Machine-learning estimates, not calculations

compound	space group	case	functional	remark	result
wurtzite GaN	-	Ti_Ga-Cr_i pair	surrogate HSE06	-	binding energy (positive if they attract) (Ti_Ga(+1) + Cr_i(0) → Ti_Ga–Cr_i(+1)) 0.74 eV
β-Si3N4	P63/m	vanadium in an interstitial position next to a Ga atom occupying a Si lattice site	estimated HSE06	shallow levels aren't counted	(0/-) defect level above the top of the valence band 4.38 eV
silicon	-	F_i-H_i pair	ML-HSE06	-	binding energy (positive if they attract) (Fermi level at mid-gap) 1.12 eV
bixbyite In2O3	-	substitutional phosphorus on the oxygen sublattice next to yttrium on the indium site	estimated HSE06	shallow levels aren't counted	+1/-1 level relative to the VBM 2.26 eV
monoclinic ZrO2	P21/c	first-neighbour pair formed by the W-on-Zr substitution and the Mn_Zr substitutional defect	ML-estimated HSE06	shallow levels aren't counted	E_C − ε(0/-1) 1.78 eV
4H-SiC	-	Sc_C-F_i pair	surrogate HSE06	shallow levels aren't counted	+2/+1 thermodynamic level (from VBM) 0.76 eV
Ru	P63/mmc	fluorine hopping via vacancies, hcp, on Ru's site, paired with a vacancy of Ru	estimated r2SCAN	-	kinetic barrier to long-range diffusion 1.5 eV
MgO	Fm-3m	indium atom occupying a magnesium site next to strontium substituting for magnesium	ML-HSE06	shallow levels aren't counted	+1/0 thermodynamic level (from VBM) 6.03 eV
HfZrO4	Pc	Fe_Zr-Si_Zr pair, an ordered alloy	estimated HSE06	shallow levels aren't counted	energy of the -2/-3 transition below the conduction band bottom 0.32 eV
germanium	-	Na_i defect paired with the Bi-on-Ge substitution at nearest-neighbour distance	surrogate HSE06	-	binding energy of the complex formed via Bi_Ge(+1) + Na_i(+1) + 2 e⁻ → Bi_Ge–Na_i(0) 0.08 eV
rutile GeO2	-	Cl atom at an interstitial site beside substitutional C on the O sublattice	ML-estimated HSE06	shallow levels aren't counted	transition level above valence band (+5/+3) 0.92 eV
zinc oxide	-	interstitial vanadium diffusion, q=+5	ML-DFT-r2SCAN	-	migration barrier 1.58 eV
TaC	Fm-3m	Ta-site Au with an adjacent Ta vacancy, rock-salt	surrogate r2SCAN	-	migration enthalpy 4.27 eV
alpha-Al2O3	R-3c	Cr_i interstitial paired with a Cu_i interstitial	ML-estimated HSE06	-	binding energy for Cr_i(0) + Cu_i(-1) → Cr_i–Cu_i(-1) 1.28 eV
diamond	-	nearest-neighbor pair of an extra, interstitial N atom and Sc at a C site	surrogate HSE06	-	binding energy (positive if they attract) (Fermi level at the conduction band's bottom) 0.24 eV
α-quartz SiO2	-	1NN complex of Sn at a site normally held by Si with a single O vacancy	estimated HSE06	-	binding energy (positive if they attract) (Sn_Si(0) + v_O(0) → Sn_Si–v_O(0)) 1.89 eV
zinc-blende GaP	F-43m	H at an interstitial site directly beside the Cl_P substitutional defect	ML-predicted HSE06	shallow levels aren't counted	transition level above valence band (0/-1) 2.06 eV
2H-MoS2	P63/mmc	K substituting for Mo with the Li-on-Mo substitution as its nearest neighbour	ML-predicted HSE06	shallow levels aren't counted	position of the 0/-1 level above the VBM 0.38 eV
cubic Y2O3	-	As on O's site next to Cl on O's site	surrogate HSE06	-	charge-conserving binding energy for As_O(+1) + Cl_O(+1) → As_O–Cl_O(+2) 0.47 eV
monoclinic HfO2	-	0 state of Te_O bound to a nearest-neighbour O vacancy	surrogate HSE06	-	migration barrier 3.34 eV
wurtzite BeO	-	nearest-neighbor pair of Ta on the Be site and Cl replacing an O atom	ML-HSE06	-	stabilization energy of the pair in Cl_O(+1) + Ta_Be(+1) → Cl_O–Ta_Be(+2) -0.31 eV
ZB indium phosphide	-	complex of Ga on the P site and an interstitial vanadium atom	estimated HSE06	-	binding energy of the complex for EF = Ev + Eg/2 (positive if bound) 1.74 eV
rutile SnO2	P42/mnm	nitrogen replacing an oxygen atom paired with sulfur on the oxygen site	ML-HSE06	-	association energy for N_O(+1) + S_O(+2) → N_O–S_O(+3) 2.29 eV
HfSiO4	I41/amd	gold migration by the interstitial mechanism, zircon-type, charge +2	ML-predicted r2SCAN	-	migration energy 0.51 eV